BaMgSe2O6 [P-1] by ML-r2SCAN (remark: without LO-TO splitting) → top optical phonon 866 cm-1
AlW deposited on a-HfO2, with 2 O/nm² at the interface by ML-r2SCAN (remark: a learned potential made the glass) → unrelaxed work of separation 2.9 J/m²
DyMg2Cu9 [P6_3/mmc] by ML-r2SCAN → bulk modulus 114 GPa
Mg2Zn2TeSe3(10-1) slab [P2_1], from the bulk band edges by ML-r2SCAN+rVV10 → ionization energy 6.1 eV
Ca2Sn9As13P [P-1] by ML-r2SCAN → electronic permittivity by r2SCAN 15
Mg3CdGa2FeSe8 [Cmcm] by ML-r2SCAN → hole mass 7 m_e
amorphous Ge20Se62Te18 by ML-r2SCAN+D3 (remark: a learned potential made the glass) → formation energy -0.1 eV/atom
Mg4Ga3Al [C2/m] by ML-r2SCAN → bulk modulus 55 GPa
La6AsP5(001) slab [C2/m] by ML-r2SCAN+rVV10 → work function 3.5 eV
Cs4CuGaPo4 [I222], Po-site vacancy, Δμ at the growth limit of lowest defect ΔH_f by ML-r2SCAN with HSE06 band edges (remark: further charges may be stable) → formation energy with Fermi level in mid gap 1.8 eV
HfZrO4(001) [P2_1] [ferroelectric hafnia (100)]/CuGaS2(110) [I-42d] by ML-r2SCAN+rVV10 with HSE06 band edges → valence offset (film less substrate) -3.0 eV
SnN2Te2 [C2/m] by ML-r2SCAN+rVV10 → bulk modulus 16 GPa
TiB on H-terminated diamond(110) by ML-r2SCAN with HSE06 band edges (remark: this method failed a lab check) → electron barrier 4.9 eV
Fe [Im-3m], Mo in dilute solid solution by ML-r2SCAN → heat of solution from its element 0.4 eV
kesterite Ag2ZnSnTe4, Mn replacing Zn by ML-r2SCAN+rVV10 with HSE06 band edges (remark: further charges may be stable) → transition level above valence band (+1/0) 0.0 eV
Ac2Ni2I [C2] by ML-r2SCAN → phonon-limited resistivity at 300 K 133 μΩ cm
RhIn deposited on AlGaSb2(001) by ML-r2SCAN → interface energy 0.4 J/m²
SrMg2S3 [P-3m1], Ga on Mg's site, in the growth that favours it most by ML-r2SCAN with HSE06 band edges (remark: further charges may be stable) → formation energy with Fermi level in mid gap 0.8 eV
Sr2Si(100) [Pnma] on an InSe(0001) [R3m] substrate by ML-r2SCAN+rVV10 (remark: this method failed a lab check) → work of separation 0.6 J/m²
interface between a-Si0.9P0.1O1.76N0.2 and 4H-SiC by ML-r2SCAN with hybrid band edges (remark: a learned potential made the glass; this method failed a lab check) → electron barrier 3.1 eV
In0.5Ga0.5As0.0625Sb0.9375/In0.8125Al0.1875As0.625Sb0.375 on In0.25Al0.75Sb(001) by ML-HSE06 with spin–orbit coupling (remark: this method failed a lab check) → hole barrier from the first layer into the second 0.3 eV
CrPd on amorphous SiO2 by ML-r2SCAN (remark: a learned potential made the glass) → unrelaxed work of separation 0.7 J/m²
CsGaTe2 [P6_3mc] by ML-HSE06 → estimated band gap 1.4 eV
amorphous La64Al26As10 oxide by ML-HSE06 (remark: a learned potential made the glass) → estimated gap with tail states 5.0 eV
IrZn2Sb [Cm], (201) surface by ML-r2SCAN → surface energy 0.8 J/m2
Ca4SbPO [I4mm], neutral O-site vacancy, O-rich limit by ML-r2SCAN → defect formation energy 7.0 eV
TiCr2 deposited on diamond(100) by ML-r2SCAN → interface energy 3.1 J/m²
a-As0.53Te0.47 by ML-r2SCAN+rVV10 (remark: a learned potential made the glass) → formation energy 0.1 eV/atom
NaSrAlF6 [P-43n] by ML-r2SCAN → mean electron mass 0.6 m_e
Fe3Co4Zn [P4/mmm], neutral Co-site vacancy, Co-rich limit by ML-r2SCAN → defect formation energy 1.8 eV
Cu(111) on Ga2O3(010) (β-gallia structure) by ML-r2SCAN+rVV10 with HSE06 band edges → electron barrier 1.3 eV
YPdGa [Pnma] by ML-r2SCAN → phonon-limited resistivity at 300 K 43 μΩ cm